Approximate values from a learned model for known or invented materials.

According to ML-r²SCAN+rVV10 with HSE06 band edges, an orthorhombic WP2 (111) contact on rhombohedral Ag3AsSe3 (11-20) (remark: this method failed a lab check) has a hole barrier of 0.3 eV.
At the ML-r²SCAN+rVV10 level, cubic SiGe (110) with an orthorhombic CaCl2 (010) overlayer shows a shortest distance across of 2.2 Å.
According to ML-r²SCAN+rVV10, triclinic H12 N1 Na1 O8 P2 Se3 in P-1 has a gap slope with pressure of -26 meV/GPa.
According to ML-r2SCAN, monoclinic intermetallic Ba2Ag2In in C2/m has a Young's modulus of 27 GPa.